Rb2KSnOF5 (I4mm) by ML-r2SCAN shifted to the HSE06 gap → ideal PCE at 0.5 μm absorber thickness (direct transitions only) 0 %
K5AtH4 (C2/m) by ML-r2SCAN + spin-orbit coupling → valence-band spin-splitting constant 0.000 eV Å
Mg3Pt13 (Amm2) by ML-r2SCAN → root-mean-square Fermi velocity 3.4 ×10⁵ m/s
HoFe5Au7 (Imm2) by ML-r2SCAN (remark: 4f moments left out) → spontaneous magnetization 0.82 T